{"formula": "tetragonal SnO2 (101)/cubic NaCl (100)", "xc": "ML-r2SCAN+rVV10", "remark": "this method failed a lab check", "ideal work of separation [J/m^2]": 0.7}
{"formula": "amorphous Zr42Hf27Ti23Y8 oxide", "xc": "ML-DFT (r2SCAN)", "remark": "a learned potential made the glass", "DC dielectric constant": 23}
{"formula": "CdAlTeSe", "sg": "Cc", "xc": "ML-DFT (r2SCAN)", "high-frequency dielectric constant ε∞ (r2SCAN)": 6.9}
{"formula": "TaMn3Fe3Co9", "sg": "P4/mmm", "xc": "ML-DFT (r2SCAN)", "ΔHf [eV atom⁻¹]": -0.2}
{"formula": "monolayer MoSi2N4/Sb (0001)", "xc": "ML-r2SCAN+rVV10", "unrelaxed work of separation W_sep [J/m^2]": 0.2}
{"formula": "La2YMgN", "sg": "P4/mmm", "xc": "ML-DFT (r2SCAN)", "predicted Eg [eV]": 0.0}
{"formula": "β-AlGaO3/β-Al0.5In0.25Ga1.25O3 heterostructure grown on β-Al0.75In0.5Ga0.75O3(010)", "xc": "an ML model of a dielectric-dependent hybrid with spin–orbit coupling", "remark": "this method failed a lab check", "valence band offset ΔEv (positive if lower in the second layer) [eV]": -0.1}
{"formula": "Li4HfO4", "sg": "P2_1/c", "xc": "ML-DFT (r2SCAN)", "shear modulus [GPa]": 43}
{"formula": "Mg4ZrMnW2O12", "sg": "R3", "xc": "ML-hybrid DFT (HSE06)", "electronic part of the relative permittivity (εel)": 4.5}
{"formula": "Ba4Ca2MgZnSe4S4", "sg": "P2/m", "xc": "ML-r2SCAN+rVV10", "remark": "without LO-TO splitting", "highest-frequency Γ mode without LO–TO splitting [1/cm]": 306}
{"formula": "Mn2CdCoF8", "sg": "C2/c", "case": "temp. 300 K", "xc": "ML-r2SCAN+U", "isotope-pure lattice thermal conductivity (LTC) [W/(m·K)]": 2.7}
{"formula": "VB on BeTe(110)", "xc": "ML-DFT (r2SCAN)", "energy per unit interface area [J/m^2]": 2.4}
{"formula": "Ca2Pb3", "sg": "Pmmm", "case": "(012)-oriented surface", "xc": "ML-DFT (r2SCAN)", "electron work function [eV]": 3.4}
{"formula": "Tb3Zn3Ir5Ru4Rh3", "sg": "P-3m1", "xc": "ML-DFT (r2SCAN)", "resistivity ρ at 300 K [uOhm cm]": 57}
{"formula": "La2InGa13O24", "sg": "P-1", "xc": "ML-DFT (r2SCAN)", "remark": "without LO-TO splitting", "highest-frequency Γ mode without LO–TO splitting [1/cm]": 785}
{"formula": "non-crystalline 48.1Al2O3·26.7SiO2·25.2HfO2", "xc": "ML-r2SCAN+rVV10", "remark": "a learned potential made the glass", "density [g cm⁻³]": 4.3}
{"formula": "Cu3ZrO4", "sg": "P-1", "case": "point defect Vac(O)", "xc": "ML-hybrid DFT (HSE06)", "remark": "further charges may be stable", "trap level Et − Ev (+/0) [eV]": 0.8}
{"formula": "non-crystalline 69.3SiO2·16.3La2O3·14.4B2O3", "xc": "ML-r2SCAN+rVV10", "remark": "a learned potential made the glass", "density [g cm⁻³]": 3.5}
{"formula": "orthorhombic BaAg2 (011)/cubic CsBr (110), lattice match 2", "xc": "ML-r2SCAN+rVV10", "remark": "this method failed a lab check", "ideal work of separation [J/m^2]": 0.4}
{"formula": "Cu2ZnSiTe2S2", "sg": "C2", "case": "point defect P(Si)", "xc": "ML-hybrid DFT (HSE06)", "remark": "further charges may be stable", "trap level Et − Ev (+/0) [eV]": 0.9}
{"formula": "InAlSb (6.25% In)/InGaSb (25% In) heterostructure grown on GaAs0.25Sb0.75(001)", "xc": "ML-HSE06 with spin–orbit coupling", "remark": "this method failed a lab check", "conduction band offset ΔEc (positive if lower in the first layer) [eV]": -0.3}
{"formula": "trigonal V6C5 (0001)/cubic CsCl (110)", "xc": "ML-r2SCAN+rVV10", "remark": "this method failed a lab check", "ideal work of separation [J/m^2]": 0.5}
{"formula": "Cu3Sc2(PO4)4", "sg": "P2_1/c", "xc": "ML-r2SCAN and HSE06", "static dielectric constant κ": 9}
{"formula": "AgAsO4", "sg": "P2", "xc": "ML-r2SCAN+rVV10", "effective hole mass [m_e]": 3}